| compound | space group | functional | ΔH$_{f}$ [eV per atom] |
|---|---|---|---|
| ZnNiNb$_{2}$ | P4/mmm | ML-r2SCAN+rVV10 | -0.10 |